Estimated by a model fitted to DFT

Calculations on Pm-3n Mo3Si(111) on I4/mmm MoSi2(110) with ML-predicted r²SCAN+rVV10 yield a work per unit area to separate the interface into two free surfaces of 4.1 J m-2. Calculations on AgMg(110) on LiCl(110) (rock salt structure) with ML-predicted r²SCAN+rVV10 (remark: this method failed a lab check: a work of adhesion's change between two substrates) yield a reversible work per unit area to separate the interface into two free surfaces of 0.4 J m-2. With ML-predicted r²SCAN+rVV10, we obtain for a V (100)/Ag2F (01-11) junction a work per unit area to separate the interface into two free surfaces of 3.1 J m-2. Calculations on Cmcm ScSi(010) on Pmmn Cu3Al(001) with ML-predicted r²SCAN+rVV10 yield a work per unit area to separate the interface into two free surfaces of 2.9 J m-2. With ML-predicted r²SCAN+rVV10, we obtain for Pnma NaMgF3(001) on P42/mnm MgH2(100) a work per unit area to separate the interface into two free surfaces of 1.3 J m-2. With ML-predicted r²SCAN+rVV10, we obtain for a film of Ga (010) on Si-terminated W5Si3 (110) (remark: this method has passed no lab check, and failed one on pairs that react) a reversible work per unit area to separate the interface into two free surfaces of 2 J m-2. Calculations on Fd-3m PrMg2(110) on Pnma ZrPtGe(100) with ML-predicted r²SCAN+rVV10 yield a work per unit area to separate the interface into two free surfaces of 2.9 J m-2. With ML-predicted r²SCAN+rVV10, we obtain for a CaAg (010)/Li2S (111) junction (remark: this method failed a lab check: work of separation) a work per unit area to separate the interface into two free surfaces of 0.5 J m-2. Calculations on Pm-3m NdB6(111) on P-3m1 Tm2O2S(0001) with ML-predicted r²SCAN+rVV10 (remark: this method failed a lab check: work of separation) yield a work per unit area to separate the interface into two free surfaces of 1.5 J m-2. With ML-predicted r²SCAN+rVV10, we obtain for a Pd (111)/PdGa (111) junction a work per unit area to separate the interface into two free surfaces of 3.3 J m-2. Calculations on Fm-3m Cu(110) on Pa-3 RuTe2(110) with ML-predicted r²SCAN+rVV10 (remark: this method failed a lab check: work of separation) yield a work per unit area to separate the interface into two free surfaces of 1.9 J m-2. Calculations on a NdPt2 (110)/YNiSb (110) junction with ML-predicted r²SCAN+rVV10 (remark: this method failed a lab check: work of separation) yield a work per unit area to separate the interface into two free surfaces of 2.6 J m-2. With ML-predicted r²SCAN+rVV10, we obtain for a film of Pt (001) on GaN (11−20) (remark: this method failed its lab check) a reversible work per unit area to separate the interface into two free surfaces of 2.6 J m-2. With ML-predicted r²SCAN+rVV10, we obtain for a Cr2AlC (0001)/tetragonal GeO2 (100) junction (remark: this method failed a lab check: work of separation) a work per unit area to separate the interface into two free surfaces of 3.2 J m-2. With ML-predicted r²SCAN+rVV10, we obtain for a film of Mg (0001) on Nb-terminated NbB2 (0001) (remark: this method has passed no lab check, and failed one on pairs that react) a reversible work per unit area to separate the interface into two free surfaces of 3 J m-2. With ML-predicted r²SCAN+rVV10, we obtain for a fcc Co (100)/ScAlN2 (100) [wurtzite (11-20)] junction (remark: this method failed a lab check: work of separation) a work per unit area to separate the interface into two free surfaces of 2.4 J m-2.